At the ML-r²SCAN level, Nb3Bi4Sb3P6 (C2/m) shows an electron-phonon resistivity at 300 K of 80 uOhm cm. At the ML-PBEsol+SOC level, In3Y (Pm-3n) shows an electron-phonon resistivity at 300 K of 21 uOhm cm. At the ML-PBEsol+SOC level, LaAs2 (Cmmm) shows an electron-phonon resistivity at 300 K of 48 uOhm cm. At the ML-r²SCAN level, SrGa2 (P4/mmm) shows an electron-phonon resistivity at 300 K of 34 uOhm cm. At the ML-r²SCAN level, ZrZn (Pm-3m) shows an electron-phonon resistivity at 300 K of 28 uOhm cm. At the ML-r²SCAN level, ScIrSn (P63/mmc) shows an electron-phonon resistivity at 300 K of 34 uOhm cm. According to ML-PBEsol+SOC, Co3PdGa4 (P21/m) has an electron-phonon resistivity at 300 K of 21 uOhm cm. At the ML-r²SCAN level, Pd2Zn (Pnma) shows an electron-phonon resistivity at 300 K of 6 uOhm cm. At the ML-r²SCAN level, Ba3Nb4O12 (Im-3m) shows an electron-phonon resistivity at 300 K of 18 uOhm cm. At the ML-r²SCAN level, Zr3RuCu (Cmcm) shows an electron-phonon resistivity at 300 K of 56 uOhm cm. At the ML-r²SCAN level, Ho2Pd2In (P4/mbm) shows an electron-phonon resistivity at 300 K of 31 uOhm cm. At the ML-r²SCAN level, WB (Cmcm) shows an electron-phonon resistivity at 300 K of 14 uOhm cm. At the ML-r²SCAN level, AlF (R-3m) shows an electron-phonon resistivity at 300 K of 30 uOhm cm. At the ML-r²SCAN level, Hf3GeMo3N5 (P-3m1) shows an electron-phonon resistivity at 300 K of 63 uOhm cm. At the ML-r²SCAN level, ScNbO3 (Pm-3m) shows an electron-phonon resistivity at 300 K of 47 uOhm cm. At the ML-r²SCAN level, HfP (C2/m) shows an electron-phonon resistivity at 300 K of 27 uOhm cm. At the ML-r²SCAN level, MgCu6Si6As3Pb4 (P-42m) shows an electron-phonon resistivity at 300 K of 25 uOhm cm. At the ML-PBEsol+SOC level, La3Ir4Si4 (Immm) shows an electron-phonon resistivity at 300 K of 79 uOhm cm. According to ML-r²SCAN, SrBiPtO6 (P312) has an electron-phonon resistivity at 300 K of 120 uOhm cm. According to ML-r²SCAN, Ti3C2N (P-3m1) has an electron-phonon resistivity at 300 K of 13 uOhm cm. At the ML-r²SCAN level, YScRhPt (P4mm) shows an electron-phonon resistivity at 300 K of 11 uOhm cm. At the ML-r²SCAN level, CaPdZn2 (Cmcm) shows an electron-phonon resistivity at 300 K of 18 uOhm cm. At the ML-r²SCAN level, LaAl2Ge2 (P-3m1) shows an electron-phonon resistivity at 300 K of 23 uOhm cm. According to ML-GGA-PBEsol, LaAgSb2 (P4/nmm) has an electron-phonon resistivity at 300 K of 27 uOhm cm.